Estimates, from a fitted model

# ML-estimated elastic modulus E [GPa]; ML-estimated volume per atom V₀ [Å³ per atom]; ML-estimated thermal conductivity [W m⁻¹ K⁻¹]
Ho₀.₉Lu₀.₁: 64 31 8.8
Er₄P₆S₂₁: 36.2 23 1.86
PtZrTaNbC4: 314 11.7 14.0
Co₂MoC₄: 337 9.0 25.2
Sn₀.₀₃₅₄Pt₀.₈₄₉₆Nb₀.₁₁₂O₀.₀₀₁₈: 203 15.3 14.8
Cu₃FeN: 149 11.4 5.2
Pd0.975Mn1.05Te0.6825Se0.2925: 56 19.6 1.44
HfTi₂: 116 19.3 17.8
SrNd₂Sc₂O₇ (No. 136): 199 13.7 2.22
Ti₆GaGeC₄: 303 12.4 26.3
TiRuSb: 133 18.8 11.7
Ge₂Er₂Cd: 130 22 14.1
Ag₀.₈₈Ge₀.₁₂: 74 17.0 60
YIr6Si6: 267 14.7 11.6
GdCr6P6: 219 13.9 4.48
Sc₀.₅Nb₀.₅Ge₂: 195 17.3 20.9
SrFe₂As₁.₁P₀.₉: 119 17.8 3.33
Cu₅Si₃: 158 12.8 58
WTiSn: 202 17.6 7.0
GdNiGe₂B: 157 15.1 18.8
Nb₇Fe₆: 227 14.5 8.5
Ca₅Hg₃V: 44.0 29 5.0
Ba₄SrTi₄Cu₅O₁₈: 161 12.7 2.67
Ni₀.₉₇Sn₀.₀₃: 209 11.1 97